Machine-learning estimates, not calculations

* cubic GaP, single P interstitial adjacent to the Fe_i defect: ML-predicted HSE06 (remark: shallow levels aren't counted) ε(0/-1) − E_V 1.62 eV